A fitted model's guesses for real and hypothetical materials (not simulated directly):

Compound & Space group & Functional & Predicted band gap [eV] \\
\hline
monoclinic CsMnPuS3 & P2_1 & ML-HSE06 & 2.14 \\